Calculated results with some random noise added

Within approximate HSE06, Mg_Ga–V_P in zincblende GaP (remark: v_P can rearrange into a lower defect) is found to have a binding energy Eb (> 0 is attractive) for (Mg_Ga–V_P)^2+ from Mg_Ga^1- + V_P^3+ of 1.63 eV.
V_O–V_O in monoclinic HfO2 in P21/c, #14 was studied in approximate HSE06, where its binding energy Eb (> 0 is attractive) for (V_O–V_O)^0 from V_O^0 + V_O^0 equals 0.12 eV.
B_Ga–C_Ga in hexagonal GaN was studied in approximate HSE06, where its binding energy Eb (> 0 is attractive) for (B_Ga–C_Ga)^1+ from B_Ga^0 + C_Ga^1+ equals 0.71 eV.
Li_Ga–Ti_Ga in monoclinic Ga2O3 was studied in approximate HSE06, where its binding energy Eb (> 0 is attractive) for Fermi level at the host's own trapped hole's level equals -0.05 eV.
Within approximate HSE06, La on Hf's site next to Si on Hf's site in HfSiO4 in I41/amd (remark: the host may rearrange around Si_Hf(+2)) is found to have a binding energy Eb (> 0 is attractive) for (La_Hf–Si_Hf)^2+ from La_Hf^0 + Si_Hf^2+ of 0.66 eV.
Li_Mg–Ti_Mg in rocksalt MgO was studied in approximate HSE06, where its binding energy Eb (> 0 is attractive) for neutral defects equals 4.85 eV.
Within approximate HSE06, Ga_In–V_In in bixbyite In2O3 in Ia-3, #206 is found to have a binding energy Eb (> 0 is attractive) for (Ga_In–V_In)^3- from Ga_In^0 + V_In^3- of 0.27 eV.
F_O–N_O in ZrSiO4 in I41/amd, #141 was studied in approximate HSE06, where its binding energy Eb (> 0 is attractive) for EF = Ev + Eg/2 equals 0.34 eV.